Approximate values from a learned model for materials that may not exist (not calculations).

At the ML-r2SCAN level, Ti3Cu2Zn2P4 (space group P-3m1) shows a wavelength (dip in reflectance) of 498 nm.